To the reader: each result here is what a machine-learned model estimates the named functional would give, not a calculation or measurement. Some random noise has been added.

Entry for N-ended TaN(11-21) (ε-TaN type) covered first with F at an areal density of 13.6 nm^-2 and then with W(110) (remark: not checked against measurements): ML-r2SCAN meta-GGA work of separation = 0.02 J/m².
The ML-r²SCAN+rVV10 result for the film-substrate work of separation (including relaxation, with the impurity remaining on the surface where it is more stable) of C-ended tungsten carbide-structured WC(0001) covered first with B impurities at 6.8e14 cm⁻² and then with Ru(0001) (remark: this method has passed no lab check, and failed one on pairs that react) is about 3.2 J/m².
For rutile-structured OsO2(101) coated with Ag(111), with 5.1e14 Al atoms per square centimetre at the boundary (remark: this method has passed no lab check, and failed one on pairs that react), ML-r²SCAN+rVV10 gives the relaxed separation work as 1.58 J/m².
ML-r2SCAN meta-GGA | the Au(001)-on-rutile-structured SnO2(100) interface carrying Cl at a dose of 3.3e14 cm^-2 (remark: not checked against measurements) | work of separation (relaxed, with the impurity staying on whichever surface gives the lower energy) | 0.34 J/m²
The short answer is that the ML-r²SCAN+rVV10 work of separation for an interface holding B at a dose of 6.0e14 cm^-2 between TiN(001) and Mo-ended A15-structured Mo3Si(110) (remark: this method has passed no lab check, and failed one on pairs that react) is 2.2 J/m².
With the ML-r2SCAN meta-GGA functional, the relaxed work of separation (cost per unit area of detaching the film, with the impurity on the more favourable face) for an overlayer of Ru(0001) on Sr-ended orthorhombic perovskite-structured SrSnO3(010) with 0.40 ML of F at the buried interface (remark: not checked against measurements) works out to 0.4 J/m².
ML-r²SCAN+rVV10 | an overlayer of Ba(110) on β-NaFeO2-structured MgSiN2(100) with 1.4e15 atoms/cm² of Cl at the buried interface (remark: this method failed its lab check) | relaxed separation energy per unit area | about 0.2 J/m²
Evaluating the work of separation (relaxed, with the impurity staying on whichever surface gives the lower energy) for a layer of NiAl(110) on a substrate of ζ-Fe2N-structured V2C(111) with Cl impurities at 1.3e15 cm⁻² sandwiched between them (remark: this method has passed no lab check, and failed one on pairs that react) with ML-r²SCAN+rVV10 gives 2.1 J/m².
For the impurity-modified work of separation for a layer of Au(111) on a substrate of Sr-ended orthorhombic perovskite-structured SrHfO3(101) with F at a dose of 2.3e14 cm^-2 sandwiched between them (remark: not checked against measurements), the ML-r2SCAN meta-GGA value is about 0.5 J/m².
The ML-r2SCAN meta-GGA result for the separation energy per unit area (after relaxation, impurity kept on the side that minimizes the energy) of Co2Si-structured Ni2Si(100) coated with Ta(110), with 2.6 H atoms per square nanometre at the boundary (remark: not checked against measurements) is 3.52 J/m².
Entry for Mg(0001) deposited over F at an areal density of 10.5 nm^-2 on B-ended aluminium diboride-structured MgB2(0001) (remark: this method has passed no lab check, and failed one on pairs that react): ML-r²SCAN+rVV10 relaxed work of separation = 3.7 J/m².
The short answer is that the ML-r²SCAN+rVV10 relaxed work of adhesion for Ti-ended 211 MAX-structured Ti2AlC(0001) covered first with 11.0 Al atoms per square nanometre and then with Tl(0001) (remark: this method has passed no lab check, and failed one on pairs that react) is about 1.4 J/m².
In ML-r²SCAN+rVV10, the relaxed work of separation (cost per unit area of detaching the film, with the impurity on the more favourable face) associated with Tl(0001) bonded to rock salt-structured TaC(001) with Cl at a dose of 5.0e14 cm^-2 in between (remark: this method has passed no lab check, and failed one on pairs that react) is 0.7 J/m².
